Estimates, from a fitted model

# ML-estimated band gap [electron volts]; ML-estimated melting point [kelvins]; ML-estimated thermal conductivity [W/(m K)]
BiSBr₀.₀₉I₀.₉₁ 1.58 820 0.66
Na₄Ce₁.₈Nd₀.₂C₅O₁₅ 3.82 1100 2.3
CsTaSe₂O₇ 4.50 1200 1.5
La₀.₉₄Gd₀.₀₆Cl₃ 6.58 1100 1.2
RbNd₃AlS₃Br₇ 3.28 1000 0.50
AlSbSe₃ (space group Pnma) 1.62 940 1.1
GdMnH₃ 1.54 1300 4.1
Cs₅AgGe₂O₇ 3.40 1100 0.62
C₈Cu₂F₆I₈N₄Ta (space group Immm) 1.85 540 1.4
Hf₀.₂₄Ti₀.₇₆Se₂ 0.11 1400 2.6
Si₀.₉₄Ge₀.₀₆O₂ 8.08 1400 4.6
HfZr₂Se₁.₅Te₄.₅ 0.32 1600 1.9
Pb₀.₈₅Sr₀.₁₅Te 0.52 1200 1.1
Y₂Al(PO₄)₃ 7.80 1600 3.3
Ba15ZrO17 4.21 2000 1.2
FeTiTaO₆ 2.14 1800 3.9